Estimates for ideal, clean interfaces

compound; method; remark; work of separation [J/m2]
Mo3Ga(111) [Pm-3n] covered by PdTe2(0001) [P-3m1]; ML-predicted r2SCAN+rVV10; -; 3
Zr(0001)/NaTaO3(120); ML-predicted r2SCAN+rVV10; this method failed a lab check: a work of adhesion's change between two substrates; 2.27
InN(10-10) [P6_3mc] covered by Ba2In2O5(100) [Ima2]; ML-predicted r2SCAN+rVV10; -; 2.42
SrTe(100) [Fm-3m] covered by LaZn5(0001) [P6/mmm]; ML-predicted r2SCAN+rVV10; this method failed a lab check: work of separation; 0.86
Pm-3m ScRh3(100) on Pm-3m Cu3Au(111); ML-predicted r2SCAN+rVV10; -; 3.54
WN(10-10) [P-6m2] covered by MoN(10-10) [P6_3mc]; ML-predicted r2SCAN+rVV10; -; 3.09
Ir3Si4(100) [Pnma] covered by TiAlN2(001) [P4/mmm] [rock salt (100)]; ML-predicted r2SCAN+rVV10; -; 2.51
GaGeTe(0001) [R-3m] covered by DyH2(110) [Fm-3m]; ML-predicted r2SCAN+rVV10; this method failed a lab check: work of separation; 0.6
CuAl2(110) [I4/mcm] covered by BaNb4O6(001) [P4/mmm]; ML-predicted r2SCAN+rVV10; -; 1.3
P4/nmm ZrS(001) on Pnnm FeP2(101); ML-predicted r2SCAN+rVV10; this method failed a lab check: work of separation; 1.58
MoO2(010) [P2_1/c] covered by TaO2(110) [P4_2/mnm]; ML-predicted r2SCAN+rVV10; -; 1.5
Au(001)/CaO(110); ML-predicted r2SCAN+rVV10; this method failed a lab check: a work of adhesion's change between two substrates; 1.31